Calculated results with some random noise added

ZrSiO4, mobile interstitial B with charge -1, zircon-type / approximate r2SCAN / energy barrier for diffusion (excluding formation) (in all three dimensions): 0.33 eV
bulk 2H-MoS2, interstitial Zn with charge 0 / approximate HSE06 / hopping barrier for long-range diffusion (within the (0 0 1) plane): 1.21 eV
rock-salt TiC, Ti-site Mn with an adjacent Ti vacancy / approximate r2SCAN (remark: The search reached its limit of time before it had tried every likely hop, so a lower path is likelier than usual; The C atoms round a vacancy of Ti can bond to each other in many ways, of which a search meets only some) / hopping barrier for long-range diffusion (in all three dimensions): 6.05 eV
BAs (F-43m), interstitial C atom, q = 0, zinc-blende, unpaired electrons: 2 / approximate HSE06 (remark: If the spin changes on the way, to 0 unpaired electrons, the barrier in r2SCAN could be as low as 0.84 eV; If the spin changes on the way, to 0 unpaired electrons, the barrier in HSE06 could be as low as 0.78 eV) / kinetic barrier to long-range diffusion (in all three dimensions): 0.99 eV
bixbyite Sc2O3, F on the O site paired with a O vacancy in the +1 charge state / approximate r2SCAN (remark: At the highest saddle the closed shell isn't the lowest electronic state) / diffusion barrier (in all three dimensions): 2.13 eV
GeO2 (P42/mnm), migration of interstitial hydrogen, rutile, charge +1 / approximate HSE06 / migration barrier (along [0 0 1]): 1.06 eV
Al2O3, Ar on interstitial sites carrying total charge 0, θ-phase / approximate HSE06 / migration enthalpy (along [0 1 0]): 0.55 eV